Estimated by a model fitted to DFT

Fm-3m Pt(100) on P-3m1 Co2AlSi2(01-11); ML-predicted r2SCAN+rVV10; work of separation (WoS) 5.06 J m-2
tetragonal HfH₂(101) deposited on pyrite-type CuS₂(110); ML-predicted r2SCAN+rVV10; work of separation (WoS) 2.8 J m-2
hexagonal TaB₂(0001) deposited on orthorhombic BaBr₂(001); ML-predicted r2SCAN+rVV10 (remark: this method failed a lab check: work of separation); work of separation (WoS) 0.75 J m-2
P21/c Pd7Se2(001) on Pm-3m NdHg(110); ML-predicted r2SCAN+rVV10; work of separation (WoS) 3.03 J m-2
half-Heusler LiAlSi(100) deposited on cubic SrS(100); ML-predicted r2SCAN+rVV10; work of separation (WoS) 1.29 J m-2
hexagonal Ni₃N(0001) deposited on cubic Ca(111); ML-predicted r2SCAN+rVV10; work of separation (WoS) 3.24 J m-2
trigonal PtSe₂(0001) deposited on scheelite CaWO₄(101); ML-predicted r2SCAN+rVV10 (remark: this method failed a lab check: work of separation); work of separation (WoS) 0.35 J m-2
hexagonal Ti(10-11) deposited on tetragonal ScPO₄(110); ML-predicted r2SCAN+rVV10 (remark: this method failed a lab check: work of separation); work of separation (WoS) 1.77 J m-2
tetragonal Nb₃B₂(111) deposited on hexagonal PdTe(10-10); ML-predicted r2SCAN+rVV10; work of separation (WoS) 2.62 J m-2
I4/mmm Gd2BiO2(001) on Pm-3m ScF3(110); ML-predicted r2SCAN+rVV10 (remark: this method failed a lab check: work of separation); work of separation (WoS) 1.46 J m-2
hexagonal Pd₂Si(10-10) deposited on bcc V(111); ML-predicted r2SCAN+rVV10; work of separation (WoS) 4.34 J m-2
monoclinic NbAs₂(20-1) deposited on cubic V₃Sb(100); ML-predicted r2SCAN+rVV10; work of separation (WoS) 3.03 J m-2